# ML estimates for known or invented materials (not calculations)

ML-r2SCAN gives a (100)-oriented surface of Ga4Sr7P9 in No. 42 a surface energy per unit area of 0.67 J/m².